These calculated values have been blurred a little, so none is exact.

Within the approximate HSE approximation, the (2+/0) charge transition level above the VBM for Si on the N site next to substitutional O on the N site (SiN–ON) in β-trisilicon tetranitride (#176) takes the value about 2.52 eV.
Turning to substitutional Mn on the Ga site next to substitutional B on the Ga site (MnGa–BGa) in hexagonal gallium mononitride, the approximate HSE (+/0) charge transition level above the VBM amounts to about 0.9 eV.
For reference, the approximate PBE0 (0/-) charge transition level above the VBM for substitutional Sr on the La site next to substitutional Al on the La site (SrLa–AlLa) in hexagonal lanthanum(III) oxide (#164) is about 0.61 eV.
Approximate r²SCAN | N on Ge's site next to a vacancy of Ge in diamond-cubic Ge (Fd-3m) | (-/2-) charge transition level above the VBM | 0.97 eV
If approximate r²SCAN is used for substitutional Ga on the Al site next to substitutional Ca on the Al site (GaAl–CaAl) in wurtzite aluminium nitride (#186), the resulting (0/-) charge transition level above the VBM is about 0.41 eV.
This section concerns substitutional C on the N site next to substitutional C on the N site (CN–CN) in wurtzite aluminium nitride (#186), whose (-/2-) charge transition level above the VBM in approximate r²SCAN is about 2.1 eV.
The approximate r²SCAN number for the (0/-) charge transition level above the VBM of Li on Ga's site next to interstitial F in wurtzite GaN (P63mc) (remark: Li_Ga–F_i(0) can rearrange into a lower defect; Li_Ga–F_i can rearrange into a lower defect) is about 0.54 eV.
Question: For substitutional Na on the Cd site next to substitutional Na on the Cd site (NaCd–NaCd) in zinc-blende cadmium(II) telluride (#216) (remark: a lower state of Na_Cd–Na_Cd(0) may be missing), what is the (0/2-) charge transition level above the VBM in approximate HSE? Answer: 0.6 eV.
Turning to interstitial H next to substitutional N on the O site (H(i)–N(O)) in monoclinic indium gallium zinc oxide (#10, ordered alloy structure) (remark: N_O–H_i(+5) may not be converged), the approximate r²SCAN (5+/0) charge transition level above the VBM amounts to 0.00 eV.
Approximate HSE | interstitial O next to interstitial N (O(i)–N(i)) in elemental silicon-I | (+/-) charge transition level above the VBM | 0.80 eV
As for interstitial Li next to substitutional N on the O site (Li(i)–N(O)) in m-hafnium dioxide, the (3+/2+) charge transition level above the VBM with approximate HSE comes out at about 1.3 eV.
In approximate HSE, the (+/0) charge transition level above the VBM associated with Al on Si's site next to interstitial O in 4H-SiC (P63mc) is about -0.1 eV.
